Estimated by a model fitted to DFT

{"formula": "TmTl (111) deposited on Tc (0001)", "xc": "ML-r2SCAN+rVV10", "work per unit area to separate the interface into two free surfaces [J m-2]": 3}
{"formula": "hexagonal GaN (112̄0) deposited on Na₂PtO₂ (001)", "xc": "ML-r2SCAN+rVV10", "work per unit area to separate the interface into two free surfaces [J m-2]": 0.9}
{"formula": "Pt₂B (0001) deposited on ZrSiS (001)", "xc": "ML-r2SCAN+rVV10", "work per unit area to separate the interface into two free surfaces [J m-2]": 1.7}
{"formula": "MoSe₂ (0001) deposited on LiI (111)", "xc": "ML-r2SCAN+rVV10", "work per unit area to separate the interface into two free surfaces [J m-2]": 0.3}
{"formula": "Yb₃Si₅ (101̄1) deposited on hexagonal MoS₂ (0001)", "xc": "ML-r2SCAN+rVV10", "remark": "this method failed a lab check: work of separation", "work per unit area to separate the interface into two free surfaces [J m-2]": 0.9}
{"formula": "Zr₃Te (100) deposited on TiRu (100)", "xc": "ML-r2SCAN+rVV10", "work per unit area to separate the interface into two free surfaces [J m-2]": 4.1}
{"formula": "cubic NbN (100) deposited on tetragonal YSi₂ (001)", "xc": "ML-r2SCAN+rVV10", "work per unit area to separate the interface into two free surfaces [J m-2]": 1.5}
{"formula": "CaZrO₃ (010) deposited on CeO₂ (110)", "xc": "ML-r2SCAN+rVV10", "work per unit area to separate the interface into two free surfaces [J m-2]": 1.6}
{"formula": "LaRh (010) deposited on SrGa₄ (101)", "xc": "ML-r2SCAN+rVV10", "work per unit area to separate the interface into two free surfaces [J m-2]": 2}
{"formula": "Nb₅N₆ (101̄0) deposited on HfMo₂ (100)", "xc": "ML-r2SCAN+rVV10", "work per unit area to separate the interface into two free surfaces [J m-2]": 4.8}
{"formula": "Cr₂AlC (0001) deposited on InGaO₃ (0001)", "xc": "ML-r2SCAN+rVV10", "remark": "this method failed a lab check: work of separation", "work per unit area to separate the interface into two free surfaces [J m-2]": 2.6}
{"formula": "Pm-3m TmIn3(110) on Fd-3m LaMg2(100)", "xc": "ML-r2SCAN+rVV10", "work per unit area to separate the interface into two free surfaces [J m-2]": 2.1}